Output of a DFT surrogate for materials that may not exist (not first-principles results).

Bi29In31O (#8) was studied in ML-r²SCAN+rVV10, where its G-modulus equals 13.4 GPa.